Rough figures, taken from calculations and perturbed at random

{"compound": "IGZO", "space_group": "P2/m", "system": "nearest-neighbor V_{In}–V_{O} pair, ordered alloy", "method": "approximate hybrid DFT (HSE06)", "binding energy of the complex for (V_{In}–V_{O})^{-1} formed from V_{In}^{-3} + V_{O}^{+2} (energy released on pairing) [eV]": 2.53}
{"compound": "tetragonal SrTiO3", "space_group": "I4/mcm", "system": "Mg on Ti's site next to Sc on Ti's site", "method": "approximate hybrid DFT (HSE06)", "remark": "sensitive to the host's soft mode; the perfect host can distort, which the reference lacks; Mg_Ti–Sc_Ti(0) has rearranged away from the named sites; the host may rearrange around Mg_Ti–Sc_Ti(0); the host may rearrange around Mg_Ti(0)", "binding energy of the complex for (Mg_{Ti}–Sc_{Ti})^{0} formed from Mg_{Ti}^{0} + Sc_{Ti}^{-1} + h⁺ (energy released on pairing) [eV]": 0.24}
{"compound": "zinc blende gallium arsenide", "space_group": "F-43m", "system": "nearest-neighbor N_{As}–V_{Ga} pair", "method": "approximate hybrid DFT (HSE06)", "remark": "v_Ga can rearrange into a lower defect", "binding energy of the complex for neutral pair from neutral constituents (energy released on pairing) [eV]": 0.02}
{"compound": "BN", "space_group": "F-43m", "system": "C on N's site next to C on N's site", "method": "approximate hybrid DFT (HSE06)", "binding energy of the complex for (C_{N}–C_{N})^{-2} formed from C_{N}^{-1} + C_{N}^{-1} (energy released on pairing) [eV]": -0.74}
{"compound": "monoclinic zirconia", "space_group": "P2_1/c", "system": "nearest-neighbor Mg_{Zr}–Y_{Zr} pair", "method": "approximate hybrid DFT (HSE06)", "transition level (−3/−1) above E_v [eV]": 1.07}
{"compound": "alpha-quartz germanium dioxide", "system": "nearest-neighbor Al_{Ge}–P_{Ge} pair", "method": "approximate hybrid DFT (HSE06)", "remark": "the host may rearrange around Al_Ge–P_Ge(-2); Al_Ge–P_Ge(-2) may not be converged; at or just beyond a band edge in HSE06", "transition level (−2/0) above E_v [eV]": 5.65}
{"compound": "monoclinic gallium oxide", "system": "nearest-neighbor Sn_{Ga}–V_{Ga} pair", "method": "approximate hybrid DFT (HSE06)", "remark": "Sn_Ga–v_Ga(+2) can rearrange into a lower defect; the host may rearrange around Sn_Ga–v_Ga(+2); Sn_Ga–v_Ga can rearrange into a lower defect; v_Ga(+1) can rearrange into a lower defect; the host may rearrange around v_Ga(+1); v_Ga can rearrange into a lower defect", "binding energy of the complex for (Sn_{Ga}–V_{Ga})^{+2} formed from Sn_{Ga}^{+1} + V_{Ga}^{+1} (energy released on pairing) [eV]": 0.42}
{"compound": "cubic yttrium oxide", "space_group": "Ia-3", "system": "nearest-neighbor Si_{Y}–O_{i} pair", "method": "approximate hybrid DFT (HSE06)", "remark": "the host may rearrange around Si_Y–O_i(+3)", "transition level (+1/+3) below E_c [eV]": 4.86}
{"compound": "monoclinic hafnium oxide", "space_group": "P2_1/c", "system": "nearest-neighbor Ca_{Hf}–Sn_{Hf} pair", "method": "approximate hybrid DFT (HSE06)", "remark": "the host may rearrange around Ca_Hf–Sn_Hf(0)", "transition level (−2/0) above E_v [eV]": 1.41}
{"compound": "wurtzite GaN", "space_group": "P63mc", "system": "Al on Ga's site next to In on Ga's site", "method": "approximate hybrid DFT (HSE06)", "binding energy of the complex for neutral pair from neutral constituents (energy released on pairing) [eV]": -0.14}
{"compound": "4H-silicon carbide", "space_group": "P6_3mc", "system": "point defect Sc_{Si}", "method": "approximate hybrid DFT (HSE06)", "remark": "at or just beyond a band edge in HSE06", "donor level (0/+1) below E_c [eV]": 3.14}
{"compound": "Ge", "space_group": "Fd-3m", "system": "Cu migration by the interstitial mechanism, diamond-cubic, charge +1", "method": "approximate DFT (r2SCAN)", "remark": "The lowest form's or the saddle's largest moves, in the smaller cell and then in HSE06, add up to over 0.8 Å, so HSE06's value is less sure", "three-dimensional migration energy [eV]": 0.17}
{"compound": "ordered Hf0.5Zr0.5O2", "space_group": "Pc", "system": "nearest-neighbor N_{O}–Ti_{Hf} pair, ordered alloy", "method": "approximate hybrid DFT (HSE06)", "remark": "the host may rearrange around N_O–Ti_Hf(+5); the host may rearrange around N_O(+5); N_O(+5) may not be converged", "binding energy of the complex for (N_{O}–Ti_{Hf})^{+5} formed from N_{O}^{+5} + Ti_{Hf}^{0} (energy released on pairing) [eV]": 1.21}
{"compound": "alpha-quartz silica", "space_group": "P3_221", "system": "nearest-neighbor N_{O}–N_{O} pair", "method": "approximate hybrid DFT (HSE06)", "remark": "the host may rearrange around N_O–N_O(+3); N_O–N_O(+3) may not be converged; the host may rearrange around N_O–N_O(+2)", "triple donor level (+2/+3) below E_c [eV]": 6.94}
{"compound": "A-lanthanum oxide", "system": "nearest-neighbor N_{O}–Si_{La} pair", "method": "approximate hybrid DFT (HSE06)", "remark": "N_O–Si_La(+6) may not be converged; the host may rearrange around N_O(+7); N_O(+7) may not be converged", "binding energy of the complex for Fermi level at the host's own trapped hole's level (energy released on pairing) [eV]": 0.06}
{"compound": "diamond cubic Si", "space_group": "Fd-3m", "system": "C on Si's site next to interstitial Ni", "method": "approximate hybrid DFT (HSE06)", "binding energy of the complex for neutral pair from neutral constituents (energy released on pairing) [eV]": -0.47}